Estimated by a model fitted to DFT

hexagonal Mn₅Ge₃(101̄0)/cubic BeS(110); ML-predicted r2SCAN+rVV10 (remark: this method failed a lab check: work of separation); work of separation: 0.8 J m⁻²
tetragonal W₂B(001)/hexagonal PtSn(101̄0); ML-predicted r2SCAN+rVV10; work of separation: 3.2 J m⁻²
I-4 Ni3P(100) on P21/m Pt6Si5(001); ML-predicted r2SCAN+rVV10; work of separation: 3.2 J m⁻²
hexagonal Mo₂GaC(0001)/tetragonal NbRu(110); ML-predicted r2SCAN+rVV10; work of separation: 5.6 J m⁻²
cubic ZrRu(110)/hexagonal NbSe₂(0001); ML-predicted r2SCAN+rVV10; work of separation: 2.3 J m⁻²
Fm-3m InTe(100) on P21/m Ta2Se3(10-1); ML-predicted r2SCAN+rVV10; work of separation: 0.5 J m⁻²
hexagonal Pt₂Si₃(0001)/orthorhombic InS(010); ML-predicted r2SCAN+rVV10 (remark: this method failed a lab check: work of separation); work of separation: 1.5 J m⁻²
hexagonal MoS₂(0001)/tetragonal LaOF(100); ML-predicted r2SCAN+rVV10; work of separation: 0.4 J m⁻²
Pa-3 PdSb2(110) on P2/c ScTaO4(110); ML-predicted r2SCAN+rVV10 (remark: this method failed a lab check: work of separation); work of separation: 0.6 J m⁻²
orthorhombic BaPbO₃(100)/hexagonal Ba₄Ta₂O₉(101̄0); ML-predicted r2SCAN+rVV10; work of separation: 0.7 J m⁻²
cubic TaN(100)/hexagonal Tl(101̄1); ML-predicted r2SCAN+rVV10; work of separation: 1.1 J m⁻²
trigonal CaMg₂Bi₂(0001)/orthorhombic ZnSb(010); ML-predicted r2SCAN+rVV10; work of separation: 0.7 J m⁻²
tetragonal ZnGa₂Te₄(100)/cubic Cu₃TaTe₄(100); ML-predicted r2SCAN+rVV10; work of separation: 0.4 J m⁻²
rhombohedral MgPdF₆(011̄2)/trigonal BaSb₂O₆(101̄1); ML-predicted r2SCAN+rVV10; work of separation: 0.7 J m⁻²
cubic NbC(100)/tetragonal Y₂BiO₂(001); ML-predicted r2SCAN+rVV10; work of separation: 2.1 J m⁻²
Pm-3n Nb3Pt(111) on P-31m InSiTe3(0001); ML-predicted r2SCAN+rVV10 (remark: this method failed a lab check: work of separation); work of separation: 2.7 J m⁻²
cubic YMg(111)/hexagonal Nb₂GaC(0001); ML-predicted r2SCAN+rVV10; work of separation: 2.9 J m⁻²
Fm-3m Pb(111) on I41/amd Sn(100); ML-predicted r2SCAN+rVV10; work of separation: 1 J m⁻²
cubic Mo₃Ga(110)/cubic Fe₃O₄(110); ML-predicted r2SCAN+rVV10; work of separation: 3.4 J m⁻²
Hf(0001) on top of rock salt-type VN(001); ML-predicted r2SCAN+rVV10 (remark: this method has passed no lab check, and failed one on pairs that react); work of separation: 3.8 J m⁻²
cubic Mo(110)/cubic RbCl(110); ML-predicted r2SCAN+rVV10 (remark: this method failed a lab check: work of separation); work of separation: 0.5 J m⁻²
hexagonal Tl(0001)/orthorhombic TcP₃(100); ML-predicted r2SCAN+rVV10 (remark: this method failed a lab check: work of separation); work of separation: 1.2 J m⁻²
R-3c Ni3C(01-12) on Pm-3m YPd3(111); ML-predicted r2SCAN+rVV10; work of separation: 3.5 J m⁻²
P63/mmc Lu(10-11) on Pm-3m Ca3SnO(110); ML-predicted r2SCAN+rVV10 (remark: this method failed a lab check: work of separation); work of separation: 1.1 J m⁻²
cubic YAg(100)/hexagonal InN(101̄0); ML-predicted r2SCAN+rVV10 (remark: this method failed a lab check: work of separation); work of separation: 3 J m⁻²
cubic NdSe(100)/orthorhombic ZrGe₂(010); ML-predicted r2SCAN+rVV10; work of separation: 2 J m⁻²
I4/mmm In(110) on P43212 Y2Ge2O7(001); ML-predicted r2SCAN+rVV10 (remark: this method failed a lab check: work of separation); work of separation: 0.7 J m⁻²
Fm-3m LaMg3(100) on P-421m BaSe3(001); ML-predicted r2SCAN+rVV10 (remark: this method failed a lab check: work of separation); work of separation: 2.6 J m⁻²
orthorhombic Cu₃Ge(100)/cubic Ag(110); ML-predicted r2SCAN+rVV10; work of separation: 2 J m⁻²
hexagonal Ti₂AlN(0001)/orthorhombic AgCuS(001); ML-predicted r2SCAN+rVV10 (remark: this method failed a lab check: work of separation); work of separation: 3.7 J m⁻²
P63/mmc V2AlC(0001) on I-4 Ni3P(101); ML-predicted r2SCAN+rVV10; work of separation: 4.8 J m⁻²
hexagonal Ru(0001)/cubic TiRu(110); ML-predicted r2SCAN+rVV10; work of separation: 5.2 J m⁻²